Predictions of a model fitted to DFT (not simulated directly).

- calcium copper tantalum oxide Ca2CuTaO6 (P21/c, no. 14): ML-r²SCAN+U shifted to the HSE06 gap n (E ∥ c, λ = 589 nm) 3.0
- strontium zinc oxide SrZnO2 (I-42d, no. 122): ML-r²SCAN shifted to the HSE06 gap n (E ∥ c, λ = 589 nm) 1.9
- mercury selenide HgSe (P3121, no. 152): ML-r²SCAN shifted to the HSE06 gap n (E ∥ c, λ = 589 nm) 4.0
- Ba2UTaAl2O10 (P21, no. 4): ML-r²SCAN+U shifted to the HSE06 gap n (E ∥ c, λ = 589 nm) 1.9
- ScAuOSe (P4/nmm, no. 129): ML-r²SCAN shifted to the HSE06 gap n (E ∥ c, λ = 589 nm) 3.7
- ScGaSeS (R3m): ML-r²SCAN shifted to the HSE06 gap n (E ∥ c, λ = 589 nm) 3.4
- Sr2PtOF6 (Cc, no. 9): ML-r²SCAN shifted to the HSE06 gap n (E ∥ c, λ = 589 nm) 1.8
- Ba2ScO3F (I-4m2, no. 119): ML-r²SCAN shifted to the HSE06 gap n (E ∥ c, λ = 589 nm) 1.9
- Cd2TeHIrCl4 (Pnma, no. 62): ML-r²SCAN shifted to the HSE06 gap with spin–orbit coupling n (E ∥ c, λ = 589 nm) 2.4
- yttrium gallium oxide YGa3O6 (P1, no. 1): ML-r²SCAN shifted to the HSE06 gap n (E ∥ c, λ = 589 nm) 1.9
- Rb7Sr2Cd7Te7PbCl42 (C2/m, no. 12): ML-r²SCAN shifted to the HSE06 gap n (E ∥ c, λ = 589 nm) 2.1
- thallium aluminum molybdenum oxide TlAlMo2O8 (R-3, no. 148): ML-r²SCAN shifted to the HSE06 gap n (E ∥ c, λ = 589 nm) 2.0
- cesium thulium copper sulfide CsTm2Cu3S5 (Pmm2, no. 25): ML-r²SCAN shifted to the HSE06 gap n (E ∥ c, λ = 589 nm) 2.7
- RbTiO(PO4) (Pna21, no. 33): ML-r²SCAN shifted to the HSE06 gap n (E ∥ c, λ = 589 nm) 1.9
- TeOBr3 (P-421m, no. 113): ML-r²SCAN+rVV10 shifted to the HSE06 gap n (E ∥ c, λ = 589 nm) 2.9
- CaCd(OH)2Br2 (P3m1, no. 156): ML-r²SCAN+rVV10 shifted to the HSE06 gap n (E ∥ c, λ = 589 nm) 1.8